According to ML-r²SCAN+rVV10, VRb₂TlTe₄ [P1̄, No. 2] has a mean lattice thermal conductivity with one isotope of each element at 300 K by the Boltzmann equation in r2SCAN of 0.249 W/(m K). At the ML-r²SCAN level, BaCs₂SiO₄ [P2₁/c, No. 14] shows a mean lattice thermal conductivity with one isotope of each element at 300 K by the Boltzmann equation in r2SCAN of 0.61 W/(m K). According to ML-r²SCAN, GaFeAc₃S₇ [P6₃, No. 173] (300 K) has an isotopically pure lattice thermal conductivity of 0.83 W/(m K). At the ML-r²SCAN+rVV10 level, CaI₂ [P6̄2m, No. 189] (300 K) shows an isotopically pure lattice thermal conductivity of 0.76 W/(m K). At the ML-r²SCAN level, AgGeO₅V [C2/c, No. 15] (300 K) shows an isotopically pure lattice thermal conductivity of 2.21 W/(m K). According to ML-r²SCAN, Ba2WMoO8 [I-4] (at 300 K) has an isotopically pure lattice thermal conductivity of 2.31 W/(m K). At the ML-r²SCAN level, B2O3 [R-3c] (temperature: 300) shows a mean lattice thermal conductivity with one isotope of each element at 300 K by the Boltzmann equation in r2SCAN of 25.6 W/(m K). At the ML-r²SCAN level, NbScNa₄O₆ [P1̄, No. 2] (300 K) shows an isotopically pure lattice thermal conductivity of 3.5 W/(m K). According to ML-r²SCAN+rVV10, GaB₂₆As₂₇ [C2, No. 5] (300 K) has an isotopically pure lattice thermal conductivity of 148 W/(m K). At the ML-r²SCAN+rVV10 level, LaPb₄KSe₆ [I4₁/amd, No. 141] (temperature: 300) shows a mean lattice thermal conductivity with one isotope of each element at 300 K by the Boltzmann equation in r2SCAN of 1.09 W/(m K). According to ML-r²SCAN, Mg₂Li₂GeTe [R3̄m, No. 166] (300 K) has an isotopically pure lattice thermal conductivity of 3.3 W/(m K). At the ML-r²SCAN level, Al₂Cd₂O₅ [Pbca, No. 61] shows a mean lattice thermal conductivity with one isotope of each element at 300 K by the Boltzmann equation in r2SCAN of 3.19 W/(m K).